Ti6Ga5Al [R-3m] | ML-r²SCAN | shear modulus μ: 75 GPa
PSnSe [P-1, #2] | ML-r²SCAN+rVV10 | directionally averaged lattice thermal conductivity κ_l at 300 K for a monoisotopic composition (Peierls–Boltzmann equation, r2SCAN): 2.64 W m⁻¹ K⁻¹
Ta2O5 [I4/mmm, #139] | ML-GW (G0W0@r²SCAN) | predicted band gap: 3.90 eV
amorphous 72.3SnO2–23SiO2–4.7Ga2O3 (mol%) | ML-r²SCAN with HSE06's shift (remark: a learned potential made the glass; this method failed a lab check) | predicted optical band gap (Tauc): 2.77 eV
1L α-In2Se3 (tetrahedral indium down) on a rhodium(110) electrode | ML-r²SCAN+rVV10 | unrelaxed W_sep: 2.82 J/m²
B5MoH12C10N2O6 [C2/c, #15] | ML-G0W0 with spin-orbit coupling | predicted band gap: 3.52 eV
amorphous 78In2O3–22Ga2O3 (mol%) | ML-r²SCAN+rVV10 (remark: a learned potential made the glass) | modulus of elasticity: 110 GPa
interface of Ga0.75Al0.25Sb with Zn0.75Mg0.25Se0.1875Te0.8125, strained to InP (001) | ML-HSE06+SOC (remark: this method failed a lab check) | conduction band offset E_c(Zn0.75Mg0.25Se0.1875Te0.8125) − E_c(Al0.25Ga0.75Sb): 0.16 eV
RbBeSiO3(OH) [P2_1, #4] | ML-HSE | predicted band gap: 6.46 eV
InSbTe3 [Pnma, #62] | ML-HSE | predicted band gap: 0.85 eV
interface of strontium germanate with strontium stannate, strained to KTaO3 (001) | an ML model of a dielectric-dependent hybrid+SOC (remark: this method failed a lab check) | valence band offset E_v(SrGeO3) − E_v(SrSnO3): 0.87 eV
amorphous 44.4B2O3–38.7TiO2–16.9La2O3 (mol%) | ML-r²SCAN+rVV10 (remark: a learned potential made the glass) | ΔE_form: -3.03 eV per atom